Neural-network predictions for possibly hypothetical materials (not simulated directly).

We ran ML-r2SCAN on the (011) surface of Zr3SiC2 (Pm) and found that its work function is 3.48 eV.

When melt-quenched amorphous Si-Zn-Sr-O (cation ratio Si:Zn:Sr = 55:32:13) is calculated with ML-r2SCAN with HSE06's shift (remark: a learned potential made the glass; this method failed a lab check), the estimated Tauc gap is 4.69 eV.